Surrogate-model predictions

With ML-predicted HSE06 hybrid DFT, we obtain for As on In's site next to Ta on Ga's site in InGaZnO4 in P2/m (an ordered alloy) (remark: shallow levels aren't counted) a (2+/4+) charge transition level above the VBM of 1.94 eV.
Calculations on the S–F complex (S_O–F_O) in bixbyite In2O3 in Ia-3 with surrogate HSE06 hybrid DFT (remark: shallow levels aren't counted) yield a (3+/5+) charge transition level above the VBM of 0.53 eV.
With ML-estimated HSE06 hybrid DFT, we obtain for the O–Na complex (O_C–Na_C) in cubic diamond (C) (remark: shallow levels aren't counted) a (1−/0) charge transition level above the VBM of 2.02 eV.
Calculations on Mn on Hf's site next to interstitial H in HfO2 in Pca21 with ML-predicted HSE06 hybrid DFT (remark: shallow levels aren't counted) yield a (1+/2+) charge transition level above the VBM of 1.09 eV.